Q: What does ML-r²SCAN+rVV10 give for a film of orthorhombic SrCO3(100) on tetragonal CuInSe2(103) (remark: this method failed a lab check)?
A: The work of separation (WoS) is 0.62 J m-2.

Q: What does ML-r2SCAN give for RbAl(BH4)4 [Fddd]?
A: The ε_inf is 2.26.

Q: What does ML-r2SCAN give for the (0001) face of Sb3Se4 [P-6m2]?
A: The surface formation energy is 0.06 J m-2.

Q: What does ML-r2SCAN give for Th3CuB7 [Fm-3m]?
A: The free-carrier plasma frequency is 3.19 eV.

Q: What does ML-r²SCAN+rVV10 with HSE06 band edges give for bcc Li(110)/trigonal SrMg2Bi2(0001) (remark: this method failed a lab check)?
A: The electron barrier height is 0.18 eV.

Task: estimate the ML-r2SCAN result for amorphous In37Zn25Sn19Al19 oxide (remark: a learned potential made the glass).
Answer: static dielectric constant 14.0

Q: What does ML-r2SCAN give for BaSi7N10 [Pc] (remark: without LO-TO splitting)?
A: The highest Γ-point phonon frequency is 1188 cm⁻¹.

Q: What does ML-r²SCAN+rVV10 give for a film of cubic ZrC(100) on cubic LaCd(110) (remark: this method failed a lab check)?
A: The work of separation (WoS) is 1.92 J m-2.

Task: estimate the ML-r2SCAN result for K2Ni3Te4 [P6222].
Answer: average lattice thermal conductivity κL at 300 K without isotope scattering (Boltzmann transport equation, r2SCAN) 0.72 W/m-K

Task: estimate the ML-r²SCAN with HSE06 band edges result for O-site N in RbSn2(PO4)3 [R-3] (in the growth that favours it most) (remark: further charges may be stable).
Answer: formation energy ΔEf with the Fermi level at the center of the bandgap 2.70 eV

Q: What does ML-r2SCAN give for the InGaP2(001)–HfMo2 interface?
A: The γ_int is -0.12 J m-2.

Q: What does ML-r²SCAN+rVV10 give for the Zn(10-10)–1L-Sb2Te3 interface?
A: The work per unit area to rigidly separate the interface is 0.45 J m-2.

Q: What does ML-r²SCAN+rVV10 give for Ge9H8NaN5O3Se2 [P21]?
A: The hole effective mass mp* is 2.53 m0.

Q: What does ML-r²SCAN+rVV10 give for amorphous Si68Mg29Ni3 oxide (remark: a learned potential made the glass)?
A: The energy of formation ΔEf is -2.94 eV atom⁻¹.

Q: What does ML-r2SCAN give for the (001) surface of Fr2Mg2TeO6 [C2/m]?
A: The IP is 2.24 eV.

Task: estimate the ML-r²SCAN+rVV10 result for Nb3Ga3Te8P8W2 [P1].
Answer: bulk modulus B0 45.1 GPa

Q: What does ML-r2SCAN give for Ga6Sn2GeO15 [P-1] (remark: without LO-TO splitting)?
A: The highest Γ-point phonon frequency is 819 cm⁻¹.

Q: What does ML-r²SCAN+rVV10 give for ScMn2InS5 [P-42c]?
A: The effective mass of electrons is 0.77 m0.

Task: estimate the ML-r2SCAN result for GeSe (germanium monoselenide) [Pmma].
Answer: ion-clamped dielectric constant (r²SCAN) 13.4

Task: estimate the ML-r²SCAN+rVV10 with HSE06 band edges result for cubic LaH2(110)/trigonal SrMg2Sb2(0001) (remark: this method failed a lab check).
Answer: electron barrier height 0.18 eV

Q: What does ML-r2SCAN give for CoAg2Al5 [Imm2]?
A: The enthalpy of formation is -0.15 eV atom⁻¹.

Task: estimate the ML-HSE06, on the structure from r²SCAN+U result for YMo2O6 [P21].
Answer: ε_inf 5.84

Q: What does ML-RPBE give for the (110) face of TiCr3Cu4O11 [Im-3]?
A: The energy of hydrogen adsorption with the revised Perdew–Burke–Ernzerhof (RPBE) functional is -1.37 eV.

Q: What does ML-r2SCAN give for BeS (beryllium sulphide) [F-43m]?
A: The static dielectric constant is 6.9.

Task: estimate the ML-r2SCAN result for GdZn4In2Sn6Rh3 [P63mc].
Answer: free-carrier plasma frequency 3.07 eV

Task: estimate the ML-HSE06 result for YMoN3 [P21/m].
Answer: ε_inf 6.76

Q: What does ML-r²SCAN+rVV10 give for the (100) face of LaO2 [P21/c] (from the bulk band edges)?
A: The IP is 5.44 eV.

Q: What does ML-r2SCAN give for Cs2Cd3F8 [C2/m]?
A: The bulk modulus B0 is 32.9 GPa.

Task: estimate the ML-r2SCAN result for AcIn3 [Pm-3m].
Answer: free-carrier plasma frequency 6.03 eV

Q: What does ML-r²SCAN+rVV10 with HSE06 band edges give for the Nb(110)/Ga2O3(11−20) (corundum structure) interface?
A: The electron barrier height is 0.30 eV.

Q: What does ML-r²SCAN+rVV10 give for a neutral Ga-site vacancy in ordered In0.875Ga0.125P [F-43m] (Ga-rich)?
A: The E_form is 4.69 eV.

Task: estimate the ML-r2SCAN result for RhNb in contact with a-HfSiO4 (remark: a learned potential made the glass).
Answer: unrelaxed Wad 1.70 J m-2